# Approximate values from a learned model for materials that may not exist (not calculations)

Calculations on monoclinic Cu2BeSnTe4 (P2/m, monoclinic) with ML-r2SCAN+rVV10 yield a mean linear CTE at 300 K of 13 ×10⁻⁶ K⁻¹.
Calculations on a neutral Ga vacancy in Al4Zn2Ga3 (Pm) (Ga-rich) with ML-r2SCAN yield a formation enthalpy of 0.2 eV.
Calculations on a solid solution of calcium in ruthenium at a temperature of 400 K with ML-r2SCAN yield a grain-boundary segregation free energy ΔG_seg of -1.2 eV.
Calculations on the PdS2 monolayer/Cu(111) interface with ML-r2SCAN+rVV10 with HSE06 band edges (remark: this method failed a lab check) yield a Schottky barrier height for electrons of 0.6 eV.
With ML-r2SCAN+rVV10 with HSE06 band edges, we obtain for an YP(100) (Fm-3m)/InGaN2(100) (Pmc21) [wurtzite (11-20)] Schottky contact (remark: this method failed a lab check) a Schottky barrier height for electrons of 0.2 eV.
Calculations on the β-Al1.25Ga0.75O3/β-Al0.25In0.25Ga1.5O3 heterojunction, strained to β-In0.25Ga1.75O3 (001) with an ML model of a dielectric-dependent hybrid + spin-orbit coupling (remark: this method failed a lab check) yield a valence-band offset (first layer minus the second layer) of -0.2 eV.
Calculations on V_Ge^0 in orthorhombic Bi2GeO5 (Cmc21, orthorhombic) (Ge-rich) with ML-r2SCAN yield a formation enthalpy of 7.3 eV.
Calculations on the In0.4375Al0.5625As/Al0.5Ga0.5As0.25Sb0.75 heterojunction, strained to In0.375Al0.625As (001) with ML-HSE06 + spin-orbit coupling (remark: this method failed a lab check) yield a conduction-band offset (second layer minus the first layer) of 0.3 eV.
With ML-HSE06, we obtain for amorphous Ta89La11 oxide (remark: a learned potential made the glass) an estimated band gap including tail states of 4.6 eV.
Calculations on the In0.8125Ga0.1875P/In0.875Ga0.125As0.625P0.375 heterojunction, strained to GaAs (110) with ML-HSE06 + spin-orbit coupling (remark: this method failed a lab check) yield a valence-band offset (first layer minus the second layer) of -0.5 eV.
With ML-r2SCAN+rVV10 with HSE06 band edges, we obtain for the PdSe2 monolayer/AuAl2(111) interface (remark: this method failed a lab check) a Schottky barrier height for electrons of 0.9 eV.
Calculations on monoclinic VFe2P3Pb3O16 (P2/c, monoclinic) with ML-r2SCAN+U yield a B_0 of 78 GPa.
Calculations on tetragonal Rb3MnBr5 (I4/mcm, tetragonal) with ML-r2SCAN+U+rVV10 yield a hole effective mass of 5 m₀.
Calculations on tetragonal TlInGa2Se4 (I422, tetragonal) with ML-r2SCAN yield a shear modulus μ of 18 GPa.
With ML-HSE06, we obtain for triclinic TlAg4Sn2Se7O2 (P1, triclinic) an estimated band gap of 0.0 eV.
Calculations on rhombohedral LaScAs2 (10-11) (R-3m, rhombohedral) with ML-r2SCAN yield an electron work function of 2.8 eV.
With ML-r2SCAN, we obtain for MgMn2Pd5 (I4/mmm) an estimated band gap of 0.0 eV.
Calculations on ErCu2In (P-3m1) with ML-r2SCAN yield a B_0 of 93 GPa.
Calculations on the (100) surface of LaAlS3 (Pna21) (from the bulk band edges) with ML-r2SCAN yield an E_vac − E_VBM of 6.0 eV.
Calculations on orthorhombic CaSn5S11 (Cmcm, orthorhombic) with ML-r2SCAN yield a heat of formation of -0.7 eV atom⁻¹.
Calculations on Fd-3m Si(111) on Fd-3m Si(100) with ML-r2SCAN+rVV10 with HSE06 band edges yield a valence-band offset (film minus the substrate) of 0.0 eV.
Calculations on monoclinic Cs2GeS3 (Cc, monoclinic) with ML-r2SCANh yield an estimated band gap of 3.5 eV.
With an ML model of a learned potential, we obtain for amorphous Si97Sr3 oxide a density of 2.3 g cm⁻³.
With ML-r2SCAN, we obtain for orthorhombic BaAu3Si2 (Pnma, orthorhombic) a shear modulus μ of 31 GPa.